Machine-learning estimates, not calculations

Q: What does ML-estimated r²SCAN+rVV10 give for Co<sub>2</sub>MnSi(110) (Fm-3m)/CaHBr(001) (P4/nmm) (remark: this method failed a lab check: work of separation)?
A: The interfacial work of separation is 0.3 J/m².

Task: estimate the ML-estimated r²SCAN+rVV10 result for La<sub>3</sub>TaO<sub>7</sub>(100) (Cmcm)/Bi<sub>2</sub>TeO<sub>6</sub>(010) (Cmce).
Answer: interfacial work of separation 1.15 J/m²

Task: estimate the ML-estimated r²SCAN+rVV10 result for Si<sub>3</sub>Ge(110) (P-4m2) [diamond structure (100)]/CaGeN<sub>2</sub>(001) (I-42d).
Answer: interfacial work of separation 2.74 J/m²

Q: What does ML-estimated r²SCAN+rVV10 give for Co<sub>2</sub>MnGa(110) (Fm-3m)/Cr<sub>3</sub>C<sub>2</sub>(001) (Pnma)?
A: The interfacial work of separation is 4.6 J/m².

Task: estimate the ML-estimated r²SCAN+rVV10 result for Pt<sub>2</sub>Si(101) (I4/mmm)/GaF<sub>3</sub>(01-12) (R-3c) (remark: this method failed a lab check: work of separation).
Answer: interfacial work of separation 0.47 J/m²

Task: estimate the ML-estimated r²SCAN+rVV10 result for NbTe<sub>4</sub>(100) (P4/mcc)/InGaSb<sub>2</sub>(100) (P-4m2) [zincblende (110)] (remark: this method failed a lab check: work of separation).
Answer: interfacial work of separation 0.44 J/m²

Task: estimate the ML-estimated r²SCAN+rVV10 result for NbB<sub>2</sub>(10-11) (P6/mmm)/Mg<sub>2</sub>Si(110) (Fm-3m) (remark: this method failed a lab check: work of separation).
Answer: interfacial work of separation 2.26 J/m²

Q: What does ML-estimated r²SCAN+rVV10 give for ZrN(100) (Fm-3m)/RbAlF<sub>4</sub>(001) (P4/mbm) (remark: this method failed a lab check: work of separation)?
A: The interfacial work of separation is 0.18 J/m².

Task: estimate the ML-estimated r²SCAN+rVV10 result for Sb<sub>2</sub>Te<sub>3</sub>(0001) (R-3m)/CdF<sub>2</sub>(110) (Fm-3m).
Answer: interfacial work of separation 0.39 J/m²

Task: estimate the ML-estimated r²SCAN+rVV10 result for BiSe<sub>2</sub>(10-1) (C2/m)/NaYS<sub>2</sub>(10-11) (R-3m).
Answer: interfacial work of separation 0.94 J/m²

Q: What does ML-estimated r²SCAN+rVV10 give for R-3m PdCoO2(0001) on Pm-3m Sc3InN(110)?
A: The interfacial work of separation is 5.09 J/m².

Q: What does ML-estimated r²SCAN+rVV10 give for TbZn(110) (Pm-3m)/TiN(100) (Fm-3m)?
A: The interfacial work of separation is 2.02 J/m².

Task: estimate the ML-estimated r²SCAN+rVV10 result for P63/mcm Y5Si3(0001) on P-3m1 Sb2Te(0001).
Answer: interfacial work of separation 2.23 J/m²

Task: estimate the ML-estimated r²SCAN+rVV10 result for TaO<sub>2</sub>(100) (P4<sub>2</sub>/mnm)/ZrSiSe(001) (P4/nmm).
Answer: interfacial work of separation 0.3 J/m²

Q: What does ML-estimated r²SCAN+rVV10 give for CoSi(110) covered by Rh(111) (remark: this method has passed no lab check, and failed one on pairs that react)?
A: The interfacial work of separation is 4.18 J/m².

Task: estimate the ML-estimated r²SCAN+rVV10 result for Dy(0001) (P6<sub>3</sub>/mmc)/Ni<sub>2</sub>Ge(100) (Pnma).
Answer: interfacial work of separation 3.32 J/m²